- W$_{2}$As$_{3}$ (space group P2$_{1}$/m), W_As–As_W double antisite, charge: 0: ML-r2SCAN+rVV10 energy to exchange two nearby atoms 4.4 eV
- non-crystalline silicon aluminum oxynitride (Si$_{0.89}$Al$_{0.11}$O$_{0.973}$N$_{0.648}$): ML-HSE (remark: a learned potential made the glass) estimated gap with tail states 4.7 eV